A fitted model's guesses for known or invented materials (not calculations):

crystal & symmetry & system & functional & percent of lattice heat conduction due to interband phonon tunneling \\
\hline
Na2CoSiS4 & I-42m & at 300 K & ML-r²SCAN & 13 \\
Cs$_3$AlH$_6$ & P2$_1$/c, No. 14 & at 300 K & ML-r²SCAN & 21 \\
BaSi2Ni7Mo2O18 & Pm & at 300 K & ML-r²SCAN+U & 11 \\
Sr$_8$ZnN$_6$ & P6$_3$/mcm, No. 193 & at 300 K & ML-r²SCAN & 16 \\